Estimated by a model fitted to DFT

{"compound": "monoclinic HfO2", "space_group": "P21/c", "system": "Nb on Hf's site next to interstitial F", "method": "ML-HSE06", "pair binding energy for neutral defects (> 0 is attractive) [eV]": 2.83}
{"compound": "4H-SiC", "space_group": "P63mc", "system": "Al on C's site next to N on Si's site", "method": "ML-HSE06", "pair binding energy for Al_C^- + N_Si^+ -> (Al_C-N_Si)^0 (> 0 is attractive) [eV]": 2.82}